# Output of a DFT surrogate for possibly hypothetical materials (not simulated directly)

Hf₂YRbO₆ (space group C2/m) by ML-r2SCAN => static dielectric constant 11
Ta₃Sr₁₅O₂₉ (space group P4/mmm) by ML-PBEsol+U => static dielectric constant 17
TaSbPbAuF12 (space group P42/mmc) by ML-r2SCAN and HSE06 => static dielectric constant 12
Zn₃SbCl₃ (space group Pm) by ML-HSEsol => static dielectric constant 7
BiAlIr₂Hf₂ (space group I4̄2d) by ML-r2SCAN => static dielectric constant 24
C₄H₆O₂S₄ (space group P1̄) by ML-r2SCAN and r2SCAN+rVV10 => static dielectric constant 4.2
PtMgTeO₆ (space group P6₃22) by ML-r2SCAN => static dielectric constant 10
La4Mg6Ag3F27 (space group C2/m) by ML-r2SCAN => static dielectric constant 10
Rb₄SiO₄ (space group Pma2) by ML-r2SCAN => static dielectric constant 8
MgIn3AsSe4 (space group R3m) by ML-r2SCAN and r2SCAN+rVV10 => static dielectric constant 10
Mg₃TeO₆ (space group R3̄) by ML-r2SCAN => static dielectric constant 9
ZnSc₃Gd₉SrTeO₁₉ (space group I4/mmm) by ML-r2SCAN => static dielectric constant 27
Ba9Be2As3P6O34 (space group C2/m) by ML-r2SCAN => static dielectric constant 11
V₂MgO₄ (space group Pbcm) by ML-r2SCAN+U and HSE06 => static dielectric constant 12
Be₅HgI₁₂ (space group C2) by ML-r2SCAN => static dielectric constant 5.5
TaScO₄ (space group C2/m) by ML-PBEsol+U => static dielectric constant 16